compound; symmetry; system; theory; remark; result
Sc2Rh5P2; P4/mmm; -; ML-r2SCAN+rVV10; -; bulk resistivity × electron mean free path 18.5 ×10⁻¹⁶ Ω m²
Cr1 O7 V2; C2/c, monoclinic; -; ML-r2SCAN; -; D_calc 3.91 g/cc
C2H6K3O8P; P-1, triclinic; -; ML-r2SCAN+rVV10; -; Debye temperature 351 K
Li6 O18 Pt3 Se1 Te2; P-31c, trigonal; -; ML-r2SCAN; -; high-frequency edge of the phonon DOS 771 1/cm
Pmn21 WTe2(001) on Fm-3m Be2C(111), fit 2; -; -; ML-r2SCAN+rVV10 with HSE06 band edges; this method failed a lab check; p-SBH 0.28 eV
Co8 Sb2 Sc1 Zr5; P4/mmm, tetragonal; -; ML-r2SCAN+rVV10; -; DOS at the Fermi level 0.295 per eV per atom
Au4 Sb1 Tl2; I4/mmm, tetragonal; -; ML-r2SCAN; -; −ε′/ε″ (633 nm) 0.60
Zn9TiZr2; P4/mmm; -; ML-r2SCAN; -; Pugh's ductility index (B/G) 2.29
Ag2 La6 Rh1; P-62m, hexagonal; -; ML-r2SCAN+rVV10; -; DOS at the Fermi level (SOC included) 1.09 per eV per atom
Al6 Ca1 Pt3; P21/m, monoclinic; -; ML-r2SCAN; -; DOS at the Fermi level (SOC included) 0.350 per eV per atom
Ba1 Se2 Si1; R-3m, rhombohedral; -; ML-r2SCAN+rVV10; -; AU 2.78
Lu3 O1 Sn1; I4/mcm, tetragonal; -; ML-r2SCAN; -; VLT (10 nm film) 38.3 %
Mn7B3Se6; P-3m1; -; ML-r2SCAN; -; atomisation energy per atom 4.16 eV per atom
Ba2 Cu2 Fe1 Nd1 O7; Ima2, orthorhombic; -; ML-r2SCAN+U; -; energy separation to the next conduction band of the same spin 0.01 eV
MnV2Cu6Ni9O21; C2; -; ML-r2SCAN+U; -; energy advantage of parallel spin alignment over the best alternative arrangement -47 meV per magnetic atom
As1 Cs2 Fr1; P63/mmc, hexagonal; temperature: 300 K; ML-r2SCAN+rVV10; -; κ_lat 0.47 W m⁻¹ K⁻¹
Pt1 Sb3 Ti2; P-4m2, tetragonal; -; ML-r2SCAN; -; position of the lowest plasmon resonance 17.0 eV
MnZnNiAgSb4; I4/mmm; -; ML-r2SCAN; -; first-moment Debye temperature 221 K
Cd1 S2 Se2 Sn1 Tl2; Fmm2, orthorhombic; copper atom occupying a cadmium lattice site (Cu_Cd); ML-HSE06; further charges may be stable; (0/-1) charge transition level below the CBM 1.14 eV
Bi7 Rh21 Ti1; Pmmn, orthorhombic; -; ML-r2SCAN; -; lowest Drude plasma frequency 2.11 eV
Ac3GeN; Pm-3m; -; ML-r2SCAN+rVV10; -; reflectance dip wavelength 538 nm
Al1 Ge1 Pd2; P21/m, monoclinic; -; ML-r2SCAN; -; Young modulus 139 GPa
Ga1 Li1 Mg1 P2; Fdd2, orthorhombic; -; ML-r2SCAN; -; maximum piezoelectric strain constant in shear 6.5 pC/N
Al1 Au3 Fe1 Pd2 Sr2; I4/mmm, tetragonal; -; ML-r2SCAN; -; electronic density of states at the Fermi level N(EF) 0.433 per eV per atom
Ba1 Cl14 K2 Rb1 Sr3 Tl3; P-1, triclinic; -; ML-r2SCAN shifted to the HSE06 gap; -; Abbe number (νd) 32.7
Cu1 Hf3 La2 Ni7 Si2; Pmc21, orthorhombic; -; ML-r2SCAN; -; ε2^inter(1.5 eV) 28.9
Cu3 Ga1; P-1, triclinic; -; ML-r2SCAN; -; maximum Drude plasma frequency 8.05 eV
Al1 Co12 Re3; P4/mmm, tetragonal; -; ML-r2SCAN; -; stiffness coefficient c11 318 GPa
Cu1 Pd1 S2; Pmna, orthorhombic; -; ML-r2SCAN; -; position of the lowest plasmon resonance 16.2 eV
Al1 Hf4 Se8; Fdd2, orthorhombic; -; ML-r2SCAN; -; transverse speed of sound 2.10 km/s
Cu10 Pd9 Ti6; P-3, trigonal; -; ML-r2SCAN; -; DOS at the Fermi level 0.490 per eV per atom
As2 Ba1 Mn2 O9; C2, monoclinic; -; ML-r2SCAN+U; -; lattice vibrational free energy at 200 K 59.1 meV per atom